Surrogate-model predictions for real and hypothetical materials (not simulated directly):

We ran an ML model of the study of adsorption in HSE06 (starting from r²SCAN's structures) on the (010) Ge3 Mg3 Ni2 surface (Cmcm) and found that its HSE06 adsorption energy of Cl is -1.62 eV.
When amorphous Ge13Ag17Te36Se34 is calculated with ML-r²SCAN with HSE06's shift (remark: a learned potential made the glass; this method failed a lab check), the estimated Tauc gap energy E<sub>T</sub> is 0.56 eV.
We ran ML-r²SCAN+rVV10 with HSE06 band edges on face-centered cubic Au(100) on top of tetragonal Zr<sub>3</sub>GeO<sub>8</sub>(103) (remark: this method failed a lab check) and found that its n-type SBH is 2.82 eV.
When the (001) surface of In8Ag7Bi16Pd49 (I4mm) is calculated with ML-r2SCAN meta-GGA, the WF is 4.23 eV.
When C<sub>8</sub>H<sub>8</sub>N<sub>2</sub>O<sub>2</sub>S<sub>4</sub>Zn (P-1) is calculated with ML-r²SCAN and r²SCAN+rVV10, the static dielectric constant is 4.63.
We ran ML-r2SCAN meta-GGA on a neutral B vacancy in ScB7Se12 (P-1) (B-rich) and found that its E<sub>f</sub> is 1.75 eV.
We ran ML-r²SCAN+rVV10 on the Td-MoTe<sub>2</sub>/1L-WS<sub>2</sub> junction and found that its unrelaxed work of separation W<sub>sep</sub> is 0.26 J m-2.
When Zr<sub>44</sub>Ni<sub>56</sub> amorphous alloy is calculated with ML-r2SCAN meta-GGA (remark: a learned potential made the glass), the formation energy per atom (E<sub>form</sub>) is -0.33 eV per atom.